1. rhombohedral RbLaS2 (0001) on a tetragonal BaTiO3 (110) substrate, lattice match 2: ML-r²SCAN+rVV10 with HSE06 band edges hole barrier from RbLaS2 into BaTiO3 2.78 eV
2. Pm-3m SrTiO3(100) on R-3m Sb2Te2Se(0001): ML-r²SCAN+rVV10 with HSE06 band edges hole barrier from SrTiO3 into Sb2Te2Se -1.81 eV
3. antifluorite Li2O (111) on an α-AlAsO4 (0001) substrate: ML-r²SCAN+rVV10 with HSE06 band edges hole barrier from Li2O into AlAsO4 2.41 eV
4. Pmn21 Cu3PSe4(010) on P21/m ZrSe3(001): ML-r²SCAN+rVV10 with HSE06 band edges hole barrier from Cu3PSe4 into ZrSe3 0.34 eV
5. cubic ZnSe (110) on a tetragonal CdGeAs2 (100) substrate: ML-r²SCAN+rVV10 with HSE06 band edges hole barrier from ZnSe into CdGeAs2 -0.96 eV
6. SnSe (010) [Cmcm] on a rhombohedral RbTbS2 (10-11) substrate: ML-r²SCAN+rVV10 with HSE06 band edges (remark: 4f levels left out) hole barrier from SnSe into RbTbS2 1.86 eV
7. tetragonal FeGa3 (001) on a cubic C (110) substrate: ML-r²SCAN+rVV10 with HSE06 band edges hole barrier from FeGa3 into C 0.62 eV
8. Fd-3m MgAl2O4(110) on Ibam SiS2(010): ML-r²SCAN+rVV10 with HSE06 band edges hole barrier from MgAl2O4 into SiS2 -0.74 eV